Machine-learning estimates, not calculations

## monoclinic Pt₃Si(111̄)/hexagonal Hf(0001) interface
estimated r2SCAN+rVV10 results
interfacial work of separation: 5.39 J m⁻²

## cubic LaRu₂(111)/cubic LaRh₂(111) interface
estimated r2SCAN+rVV10 results
interfacial work of separation: 3.33 J m⁻²

## cubic RuAl(111)/MAX-phase Ti₂AlN(0001) interface
estimated r2SCAN+rVV10 results
interfacial work of separation: 5.27 J m⁻²

## Pm-3m ZrRu(111) on P-3m1 Nd2O2Se(01-11)
estimated r2SCAN+rVV10 results
remark: this method failed a lab check: work of separation
interfacial work of separation: 1.87 J m⁻²

## cubic RuAl(110)/tetragonal CuAlS₂(110) interface
estimated r2SCAN+rVV10 results
remark: this method failed a lab check: work of separation
interfacial work of separation: 1.93 J m⁻²

## P21/c TlAsS2(001) on Pm-3m CsPbBr3(100)
estimated r2SCAN+rVV10 results
interfacial work of separation: 0.4 J m⁻²

## cubic Xe(111)/zinc-blende ZnTe(111)B interface
estimated r2SCAN+rVV10 results
interfacial work of separation: 0.17 J m⁻²

## tetragonal CoPt(001)/trigonal PtSe₂(0001) interface
estimated r2SCAN+rVV10 results
interfacial work of separation: 1.92 J m⁻²